formula  symmetry  system  functional  remark  result
Mn3Ba4O10  I4/mmm  -  ML-DFT-HSE06  -  predicted band gap 2.0 eV
TbNd2MoBrO7  P-1  -  ML-DFT-r2SCAN  -  hole mass 2.2 m_e
Ta3GaAg3RbO12  P2_1/m  neutral O-site vacancy, O-rich limit  ML-DFT-PBEsol  -  formation energy 0.2 eV
digallium pentatelluride (121) covered by gallium arsenide (110)  -  -  ML-r2SCAN+rVV10  this method failed a lab check  work of separation 0.6 J/m²
amorphous Ti40Sn37Al12Cr11 oxide  -  -  ML-r2SCAN+rVV10  a learned potential made the glass  density 5.0 g/cm³
InGaAs (In fraction 0.625)/gallium arsenide heterostructure (substrate: In0.9375Al0.0625P(001))  -  -  ML-HSE06 + SOC  this method failed a lab check  hole barrier from the first layer into the second -0.1 eV
La2O3-P2O5-CaO-Al2O3 glass (molar ratio 31.3:30.4:26.1:12.2)  -  -  ML-DFT-r2SCAN  a learned potential made the glass  static dielectric constant 13
HgSbAs(011)  I2_12_12_1  -  ML-DFT-r2SCAN  -  work function 4.5 eV